A fitted model's guesses for materials that may not exist

ML-HSE06+D3 run on PdGa2O5 (No. 2) finished: predicted band gap = 2.75 eV
ML-DFT-HSE06 run on CaY2CdSi2Se2O7 (No. 1) finished: ion-clamped dielectric constant = 4.06
ML-DFT-r2SCAN run on BiCrO4F (C2/m) finished: hole mass = 1.94 m₀
ML-DFT-r2SCAN run on amorphous SiO2/HfO2 with an oxide layer of 75% B and 25% Th (remark: a learned potential made the glass; this method failed a lab check; the HfO2 is largely crystalline) finished: threshold voltage shift = -0.261 V
ML-r²SCAN+rVV10 run on bilayer AsSbO3 (remark: this method failed a lab check) finished: work of separation = 0.358 J/m2
ML-r²SCAN+rVV10 with HSE06 band edges run on sodium tantalate (010) with an iridium(001) overlayer finished: barrier height Φ_Bn = 0.88 eV
ML-r²SCAN+rVV10 run on Ba2HfTiSb4 (No. 10) finished: bulk modulus B = 54 GPa
ML-DFT-r2SCAN run on Ba5Mg2 (No. 72) finished: shear modulus of elasticity = 6.4 GPa
ML-r²SCAN+rVV10 run on PtCo2O7 (No. 41) finished: predicted band gap = 0.00 eV
ML-r²SCAN+D3 run on amorphous Se-Si-Ga-Ge (24 at.% Si, 21 at.% Ga and 18 at.% Ge, balance Se) (remark: a learned potential made the glass) finished: formation energy per atom = -0.25 eV/atom
ML-r²SCAN+rVV10 with HSE06 band edges run on 1L zirconium disulfide supported on rhodium ditelluride (remark: this method failed a lab check) finished: barrier height Φ_Bn = 0.31 eV
ML-r²SCAN with HSE06's shift run on amorphous La37Si23Ti20Sr20 oxide (remark: a learned potential made the glass; this method failed a lab check) finished: predicted Tauc gap energy E_T = 4.77 eV
ML-DFT-r2SCAN run on amorphous Fe80Zr13W7 (remark: a learned potential made the glass; the modulus is about 15% above a fully relaxed glass's) finished: E-modulus = 132 GPa
ML-DFT-r2SCAN run on Sn(O2)2 (I41/amd), neutral O vacancy, O-rich finished: ΔE_f = 0.16 eV
ML-DFT-r2SCAN run on LiZn2V3O8 (C2/m) finished: direction-averaged coefficient of linear thermal expansion (CLTE) at 300 K = 7.5 10⁻⁶/K
ML-HSE06 + spin-orbit coupling run on Al0.25Ga0.75P0.1875Sb0.8125/InGaSb (In content 43.75%) heterojunction, (001) orientation, at the in-plane lattice constant of ZnTe (remark: this method failed a lab check) finished: ΔE_c (In0.4375Ga0.5625Sb relative to Al0.25Ga0.75P0.1875Sb0.8125) = -0.19 eV
ML-r²SCAN with HSE06 band edges run on Bi3SbO7 (P-1), Si on Sb's site (remark: further charges may be stable) finished: (0/-1) thermodynamic transition level above the valence band edge = 0.76 eV
ML-DFT-r2SCAN run on Ca2Pt3AuZn4 (P-4m2) finished: predicted band gap = 0.00 eV
ML-r²SCAN+D4 run on Lu3NbGe5N2 (No. 160) finished: predicted band gap = 0.00 eV
ML-r²SCAN+rVV10 run on Ti5W2O16 (No. 12), (001) surface finished: specific surface energy = 0.61 J/m2
ML-r²SCAN+rVV10 run on I41md NbAs(001) on Immm Sr2PdO3(001) (remark: this method failed a lab check) finished: work of separation = 2.08 J/m2
ML-r²SCAN+rVV10 with HSE06 band edges run on cubic strontium oxide (100)/orthorhombic PbBi2S4(001) heterointerface finished: ΔE_v (SrO relative to PbBi2S4) = -0.62 eV
ML-PBEsol + spin-orbit coupling run on ZnHg2 (No. 194) finished: ρ(300 K) = 25.4 μΩ cm
ML-r²SCAN+U run on CaCu(CO3)2 (No. 147) (remark: without LO-TO splitting) finished: maximum zone-center phonon frequency (no LO-TO splitting) = 1475 cm⁻¹